- amorphous Sb74Sc21Ti5 oxynitride with 19% N: ML-HSE (remark: a learned potential made the glass) predicted E$_g$ including tail states 2.99 eV
- amorphous GeSiTeS (atomic ratio Ge:Si:Te:S = 21:19:21:39): ML-HSE (remark: a learned potential made the glass) predicted band gap excluding tail states 2.18 eV